Rough figures, taken from calculations and perturbed at random

Crystal; System; Theory; Pair binding energy at total charge -1 [eV]
baddeleyite-type HfO2; first-neighbour pair formed by the Nb_Hf substitutional defect and the Ca-on-Hf substitution; approximate HSE06; 0.97